Estimated by a model fitted to DFT

Q: What does estimated r2SCAN+rVV10 give for a monoclinic Nb<sub>2</sub>Se(100)/cubic Cr(100) junction?
A: The work of separation is 2.31 J/m².

Q: What does estimated r2SCAN+rVV10 give for a hexagonal MoN(10-10)/tetragonal AuBr(001) junction (remark: this method failed a lab check: work of separation)?
A: The work of separation is 0.7 J/m².